Machine-learning estimates, not calculations

{"compound": "polar orthorhombic HfO2", "space_group": "No. 29", "system": "arsenic–sodium complex (As_O–Na_Hf)", "method": "ML-hybrid DFT (HSE06)", "pair binding energy (neutral pair from neutral constituents, positive means attraction) [eV]": 5.61}
{"compound": "hexagonal La2O3", "space_group": "No. 164", "system": "calcium–vacancy complex (Ca_La–Va_La)", "method": "ML-predicted hybrid DFT (HSE06)", "pair binding energy ((Ca_La-Va_La)′ formed from Ca_La′ + Va_La^{×}, positive means attraction) [eV]": 0.37}
{"compound": "bixbyite In2O3", "system": "calcium–silicon complex (Ca_In–Si_In)", "method": "ML-predicted hybrid DFT (HSE06)", "remark": "shallow levels aren't counted", "trap level Et − Ev (+/0) [eV]": 0.7}
{"compound": "hafnon (HfSiO4)", "system": "arsenic–yttrium complex (As_Hf–Y_Hf)", "method": "estimated hybrid DFT (HSE06)", "remark": "shallow levels aren't counted", "trap level Et − Ev (+/0) [eV]": 0.18}
{"compound": "wurtzite AlN", "space_group": "P63mc", "system": "K on Al's site next to Re on Al's site", "method": "estimated hybrid DFT (HSE06)", "pair binding energy ((K_Al-Re_Al)′′′ formed from K_Al′′ + Re_Al′, positive means attraction) [eV]": -0.64}
{"compound": "h-BN", "system": "nitrogen–iron complex (N_B–Fe_i)", "method": "ML-hybrid DFT (HSE06)", "pair binding energy ((N_B-Fe_i)′ formed from N_B′ + Fe_i^{×}, positive means attraction) [eV]": 3.12}
{"compound": "InGaZnO4", "space_group": "No. 10", "system": "barium–selenium complex (Ba_Zn–Se_O), compositionally ordered alloy", "method": "ML-estimated hybrid DFT (HSE06)", "pair binding energy (EF at the VBM, positive means attraction) [eV]": 0.45}
{"compound": "zinc-blende GaAs", "system": "chlorine–tantalum complex (Cl_As–Ta_Ga)", "method": "estimated hybrid DFT (HSE06)", "pair binding energy ((Cl_As-Ta_Ga)^{••} formed from Cl_As^{••} + Ta_Ga^{×}, positive means attraction) [eV]": 0.61}
{"compound": "monoclinic ZrO2", "space_group": "P21/c", "system": "Sb on Zr's site next to Y on Zr's site", "method": "surrogate hybrid DFT (HSE06)", "pair binding energy (EF at midgap, positive means attraction) [eV]": 0.32}
{"compound": "ZrSiO4", "space_group": "I41/amd", "system": "W on Si's site next to interstitial Mn", "method": "ML-estimated hybrid DFT (HSE06)", "pair binding energy ((W_Si-Mn_i)′ formed from W_Si^{×} + Mn_i′, positive means attraction) [eV]": 1.27}
{"compound": "Ni", "space_group": "Fm-3m", "system": "P migration by the vacancy mechanism, fcc, on Ni's site, paired with a vacancy of Ni", "method": "surrogate DFT (r2SCAN)", "migration barrier [eV]": 1.16}
{"compound": "wurtzite GaN", "space_group": "P63mc", "system": "Ag on Ga's site next to As on N's site", "method": "surrogate hybrid DFT (HSE06)", "remark": "shallow levels aren't counted", "trap level Et − Ev (3+/2+) [eV]": 0.11}
{"compound": "MgO", "space_group": "No. 225", "system": "carbon–oxygen complex (C_O–O_i)", "method": "ML-estimated hybrid DFT (HSE06)", "pair binding energy (neutral pair from neutral constituents, positive means attraction) [eV]": 1.91}
{"compound": "beta-Ga2O3", "space_group": "C2/m", "system": "Mo on Ga's site next to interstitial Ni", "method": "ML-hybrid DFT (HSE06)", "remark": "shallow levels aren't counted", "trap depth Ec − Et (+/0) [eV]": 0.85}
{"compound": "ZnO", "space_group": "P63mc", "system": "Ga migration by the interstitial mechanism, wurtzite, charge +1", "method": "estimated hybrid DFT (HSE06)", "migration barrier [eV]": 0.86}
{"compound": "HfZrO4", "space_group": "Pc", "system": "In on Hf's site next to Na on Zr's site, an ordered alloy", "method": "ML-predicted hybrid DFT (HSE06)", "pair binding energy ((In_Hf-Na_Zr)^{•} formed from In_Hf^{×} + Na_Zr^{•}, positive means attraction) [eV]": 0.77}